Machine-learning estimates, not calculations

[surrogate DFT-HSE06] ferroelectric orthorhombic hafnium oxide, vacant oxygen site next to a nitrogen-for-oxygen substitution (VO–NO): Eb (energy released on pairing) for N_O^- + Vac_O^0 ⇌ (N_O–Vac_O)^- = 0.12 eV
[ML-DFT-HSE06] sapphire (alumina), sulfur-for-oxygen substitution next to a gallium-for-aluminum substitution (SO–GaAl): Eb (energy released on pairing) for Fermi level at the conduction band minimum = 0.79 eV
[ML-predicted DFT-HSE06] monoclinic zirconia, iodine-for-oxygen substitution next to a gallium-for-zirconium substitution (IO–GaZr): Eb (energy released on pairing) for Fermi level at the conduction band minimum = 1.39 eV
[ML-DFT-HSE06] wurtzite GaN (P63mc), Mn on Ga's site next to interstitial Na: Eb (energy released on pairing) for neutral defects = 2.27 eV